Estimates, from a fitted model

ML-estimated highest phonon frequency [wavenumbers]:
KAlH8N4 is 3403
Na₄Ru₂Cl₁₀O is 513
Rb2LiAuCl6 is 363
Sm₂In₄F is 243
Mg(InTe2)2 is 244
BiCrSe₂Te is 233
Na₃Ga₅O₉ is 759
MgO2 is 889